Predictions of a model fitted to DFT for known or invented materials.

With ML-r2SCAN, we obtain for Ag1 Pd4 Zn2 in I4/mmm a DOS at EF of 0.266 per eV per atom.